As(0001) contact to ML PtTe2 | ML-r²SCAN+rVV10 with HSE06 band edges (remark: this method failed a lab check) | Schottky barrier height for electrons 0.44 eV
monolayer MoSi2N4 on Pt3Sn(111) | ML-r²SCAN+rVV10 with HSE06 band edges (remark: this method failed a lab check) | Schottky barrier height for electrons 0.95 eV